crystal	space group	system	method	result
Mn2GeB2	P4/mbm, No. 127	(210)-oriented surface	ML-r²SCAN	work function 4.61 eV
AlP (110)/Tl2O (0001)	-	-	ML-r2SCAN+rVV10 with HSE06 band edges	valence offset (film less substrate) -0.81 eV